Values estimated by a neural network (not calculations):

When phosphorus at a substitutional site in germanium (Ge) (Fd-3m) (growth conditions most conducive to defect formation) is calculated with ML-r2SCAN with HSE06 band edges (remark: further charges may be stable), the formation energy (E_F = E_g/2) is 0.4 eV.
When nitrogen-site lead in Ga7BN8 (Cm) is calculated with an ML model of the study of a defect (r2SCAN, against HSE06's band edges) (remark: further charges may be stable), the defect formation enthalpy at mid-gap E_F under the growth conditions most favourable to the defect is 5.1 eV.